Estimated by a model fitted to DFT

ML-estimated r2SCAN+rVV10 gives Pnma SrRuO3(100) on Fd-3m NdPt2(110) a work of separation of 3.6 J m-2.
ML-estimated r2SCAN+rVV10 gives the cubic iridium(110)/orthorhombic lead bromide (001) interface (remark: this method failed a lab check: work of separation) a work of separation of 1.3 J m-2.
ML-estimated r2SCAN+rVV10 gives the L21 Co₂FeAl(100)/CrB-type nickel monoboride (010) interface a work of separation of 5.2 J m-2.
ML-estimated r2SCAN+rVV10 gives the orthorhombic platinum silicide (100)/hexagonal aluminum nitride (0001)A interface (remark: this method failed a lab check: work of separation) a work of separation of 4 J m-2.
ML-estimated r2SCAN+rVV10 gives the hexagonal manganese antimonide (101̄1)/tetragonal strontium tungstate (101) interface (remark: this method failed a lab check: work of separation) a work of separation of 0.7 J m-2.
ML-estimated r2SCAN+rVV10 gives the orthorhombic Pd₇Se₄(010)/orthorhombic FeAl₆(100) interface a work of separation of 3.2 J m-2.
ML-estimated r2SCAN+rVV10 predicts that the cubic TbHg(111)/bcc sodium(110) interface has a work of separation of 1 J m-2.
ML-estimated r2SCAN+rVV10 predicts that the bcc tantalum(100)/hexagonal BaAgP(101̄0) interface (remark: this method failed a lab check: work of separation) has a work of separation of 1.7 J m-2.
ML-estimated r2SCAN+rVV10 gives Pm-3m NdHg(100) on I4/m Nb5Se4(110) a work of separation of 1.7 J m-2.